{"compound": "InTa3C2S2", "space_group": "P63/mmc, No. 194", "method": "ML-r2SCAN+rVV10", "bulk modulus [GPa]": 119}
{"compound": "InMg3TbBa2Si2", "space_group": "P-6m2, No. 187", "method": "ML-DFT-PBEsol", "bulk modulus [GPa]": 43}
{"compound": "SiNiGe (10-10) surface", "space_group": "P6222, No. 180", "method": "ML-DFT-PBEsol", "work function Φ [eV]": 4.7}
{"compound": "ZrCu2TeSeS (001) surface", "space_group": "C2/m, No. 12", "method": "ML-DFT (r2SCAN)", "surface formation energy [J/m²]": 0.2}